Estimates, from a fitted model

Columns: ML-estimated energy gap [electron-volts]; ML-estimated thermal conductivity [W/(cm K)]; ML-estimated modulus of compression [GPa]; ML-estimated volume per atom [Å³]; ML-estimated shear modulus [GPa]
Cs0.95Rb0.05 | 3.44 0.177 2.08 109.5 0.77
InN3 | 2.88 0.081 54 14.39 25.5
BaCu2Ge0.5Si0.5Se4 | 2.04 0.0063 52 24.5 23.7
K3Ta3B1.92N0.08O12 | 4.18 0.0236 143 13.14 60
La4AlSbS9 | 2.30 0.0080 55 24.1 26.9
LaNaCuSe3 | 1.64 0.0103 38.7 24.4 18.8
Cd3AuI9Cl6 | 1.62 0.0052 13.5 36.2 5.9
Nb7Cu3O19 (#176) | 1.76 0.0248 134 11.80 48.9
As0.92P0.08 | 0.66 0.0359 36.9 22.4 24.9
YAgS2 | 2.59 0.0117 61 22.6 22.5
Sn0.05Te0.15Pb0.95Se0.85 | 0.17 0.0108 49.6 29.4 25.7
Te0.73Se0.27 | 0.68 0.0141 19.5 31.2 15.0
Zn5HgTe4Se2 | 1.40 0.0134 54 26.9 23.2
Zn3Ag2Ge2Se8 | 1.67 0.0070 51 24.0 20.8
BeO4Zn3 | 4.06 0.146 157 10.55 61
SrIn2Se4 (#140) | 2.32 0.0104 32.3 28.8 18.0
Cu2ZnSn0.8Si0.2S4 | 1.67 0.0301 76 19.59 30.8
K2Hg3Se4 | 1.86 0.00427 24.0 28.9 11.3
GaRh4Se8 | 0.59 0.0259 113 18.95 44.7
Cs2Al3CuSe6 | 2.69 0.0070 23.3 29.6 11.9
Sr0.3Ca2.7AsN (#221) | 1.53 0.0268 63 21.9 49.9
RbScSe2 | 2.40 0.0199 43.8 27.2 26.4
Ca2Cd0.3Be0.7P2 (#36) | 1.88 0.0233 60 21.6 37.1
Ba2GdAlS5 | 3.38 0.0096 51 25.7 27.0
Cs2AlInSe4 | 2.87 0.0065 16.7 34.8 8.2
Pb0.96Sr0.04S | 0.51 0.0170 53 26.3 29.7
NaTi2PS10 | 1.68 0.0138 20.9 22.5 11.6
Cd4GeS6Cu0.0047Ag0.0003 | 2.51 0.0166 45.3 23.4 19.0
Ba7Ru4O19 | 1.07 0.0178 75 15.54 29.8
PIrS | 1.75 0.224 206 14.98 130
Bi1.7Sb0.3Te1.7Se1.3 | 0.22 0.0080 42.5 31.1 20.0
Ba0.1Sr1.9MgB2O6 | 7.12 0.0292 99 11.45 51